* Y3Mg3ScTiSi16 [R-3m]: ML-r²SCAN volume per atom 18.5 Å^3/atom
* Cs2TiAs2 [Ibam, no. 72]: ML-r2SCAN+rVV10 volume per atom 36.6 Å^3/atom
* MgNi2Sb2 [P4/nmm, no. 129]: ML-r²SCAN volume per atom 18.6 Å^3/atom
* Au2TaO3 [P2/c, no. 13]: ML-r²SCAN volume per atom 14.5 Å^3/atom
* Nb3C4 [P21/m]: ML-r²SCAN volume per atom 11.0 Å^3/atom
* Ag3OF [P321, no. 150]: ML-r2SCAN+U volume per atom 15.2 Å^3/atom
* Na3Sc2InO6 [C2/m, no. 12]: ML-r²SCAN volume per atom 11.9 Å^3/atom
* NaCa2ScO4 [I4/mmm, no. 139]: ML-r²SCAN volume per atom 12.5 Å^3/atom
* KBeSr4Ti4Hf2N12 [P4mm, no. 99]: ML-r²SCAN volume per atom 14.0 Å^3/atom
* AlSi3C3N [Pmm2, no. 25]: ML-r²SCAN volume per atom 10.3 Å^3/atom
* BaSc3Mg2 [P-6m2, no. 187]: ML-r2SCAN+rVV10 volume per atom 29.6 Å^3/atom
* Li2CaBr4 [Cmmm, no. 65]: ML-r2SCAN+U volume per atom 26.1 Å^3/atom
* BiPtTeO6 [P1]: ML-r²SCAN volume per atom 13.2 Å^3/atom
* Pb2Cl5 [P2_1/m, no. 11]: ML-r2SCAN+U volume per atom 28.9 Å^3/atom
* CsTlZn2Br6 [R3, no. 146]: ML-r2SCAN+rVV10 volume per atom 35.0 Å^3/atom
* Y4CoNi [C2/c, no. 15]: ML-r²SCAN volume per atom 24.5 Å^3/atom